Machine-learning estimates for possibly hypothetical materials

Within ML-DFT-r2SCAN, BaNi(010) [Cmcm] is found to have a WF of 2.2 eV.
a ZrIr2/Ge(100) Schottky junction was studied in ML-r2SCAN with HSE06 band edges (remark: this method failed a lab check), where its n-type SBH equals 0.4 eV.
Within ML-r2SCAN+rVV10, melt-quenched amorphous 85SnO2·15PbO (remark: a learned potential made the glass) is found to have a Young's modulus of 102 GPa.
Within ML-r2SCAN with HSE06's shift, amorphous Ge75Ag25 oxynitride with 5% N (remark: a learned potential made the glass; this method failed a lab check) is found to have a predicted optical band gap (Tauc) of 3.2 eV.